# Neural-network predictions for materials that may not exist

compound; space group; case; functional; mean electron effective mass [m_e]
Yb2NaKO4; P-4m2; -; ML-r2SCAN meta-GGA; 25.0
Fe6Ca3Ge2O16; Pm; -; ML-r2SCAN+U; 4.9
W2Zn4S9; C2/c; -; ML-r2SCAN+U; 2.51
C6H6AgInF4N4; Pc; -; ML-r2SCAN+rVV10; 3.6
YBr2Cl; C2/m; -; ML-r2SCAN+rVV10; 1.34
Cu3KS2; C2/m; -; ML-r2SCAN meta-GGA; 0.29
Co8InAl3Na4Te16; P1; -; ML-r2SCAN+rVV10; 4.1
YNb3SnS4O6; I222; -; ML-r2SCAN meta-GGA; 1.24
Zn3Zr2Ba7As3F19; R-3; -; ML-r2SCAN meta-GGA; 1.78
WBaRaO5; C2/m; -; ML-r2SCAN meta-GGA; 1.24
CrS2I2; C2/m; -; ML-r2SCAN+rVV10; 3.4
In7ScO12; R-3; -; ML-r2SCAN meta-GGA; 0.254
Al2BaAs2; P21/c; -; ML-r2SCAN+rVV10; 0.66
Cs2PdH2F8; P21/c; -; ML-r2SCAN meta-GGA; 17.1
Li2TcH9; I222; -; ML-r2SCAN meta-GGA; 2.08
LiCl·H2O; Cmcm; -; ML-r2SCAN meta-GGA; 0.46
CdBiSbSe; Pca21; -; ML-r2SCAN, without spin-orbit coupling, over all directions; 0.130
TaTiCoO6; P42nm; -; ML-r2SCAN+U; 1.46
β-CsSiH3; -; -; ML-r2SCAN meta-GGA; 0.67
NpCa2N3; Cmc21; -; ML-r2SCAN meta-GGA; 4.4
Al3SbAsP; Cm; carriers: electrons; ML-HSE06 with spin-orbit coupling where it matters, over all directions; 0.32
SnKCsO3; P1; -; ML-r2SCAN+rVV10; 0.46
NbGaSr2O6; Fm-3m; -; ML-r2SCAN meta-GGA; 2.15
ScBaBS4; P21/m; -; ML-r2SCAN meta-GGA; 1.16